Estimates from a network trained on simulations for real and hypothetical materials (not first-principles results)

the β-Al0.75In0.5Ga0.75O3–β-(AlxGa1−x)2O3 (x = 0.25) heterointerface grown on β-Ga2O3(001) was studied in an ML model of a dielectric-dependent hybrid+SOC (remark: this method failed a lab check), where its hole barrier from β-Al0.75In0.5Ga0.75O3 into β-Al0.5Ga1.5O3 equals 0.09 eV. Within ML-r2SCAN+rVV10, the 1L-PbI2/tantalum carbide (100) interface is found to have a work of separation without relaxation of 0.36 J m-2. GaSb/In0.3125Al0.375Ga0.3125As0.6875Sb0.3125 on InAs(001) was studied in ML-HSE06+SOC (remark: this method failed a lab check), where its electron barrier from GaSb into In0.3125Al0.375Ga0.3125As0.6875Sb0.3125 equals -0.31 eV. GaAsO3 [R-3] was studied in ML-PBE0 (remark: without LO-TO splitting), where its top zone-centre optical mode equals 798 cm^-1. Zinc-site calcium (CaZn) in BaZnSe2 [I-42d] (in the growth that favours it most) was studied in ML-r2SCAN+rVV10 with HSE06 band edges (remark: further charges may be stable), where its midgap formation energy equals 0.87 eV. A vacant arsenic site (VAs) in AuAsO4 [C2/m] was studied in ML-HSE06 hybrid DFT (remark: further charges may be stable), where its (+1/0) charge transition level above the VBM equals 0.96 eV. Within ML-r2SCAN+rVV10, (SiO2)0.396(HfO2)0.278(TiO2)0.257(Al2O3)0.07 glass (remark: a learned potential made the glass) is found to have an elastic modulus of 97 GPa. Si15Te85 glass was studied in ML-r2SCAN+rVV10 (remark: a learned potential made the glass), where its energy of formation ΔEf equals 0.08 eV/atom. the zinc oxide (000-1)–Gd3Si5 interface was studied in ML-r2SCAN meta-GGA, where its interface energy equals -3.69 J m-2. (PbO)0.48(TiO2)0.377(Bi2O3)0.143 glass was studied in ML-r2SCAN with HSE06's shift (remark: a learned potential made the glass; this method failed a lab check), where its predicted band gap energy by the Tauc method equals 3.29 eV. the W(Bi) alloy at 600 K was studied in ML-r2SCAN meta-GGA, where its free energy of grain boundary segregation equals -2.33 eV. the silicon(001)–PdSn4 interface, with Se segregation was studied in ML-r2SCAN with HSE06 band edges (remark: this method failed a lab check), where its φBn equals 0.46 eV.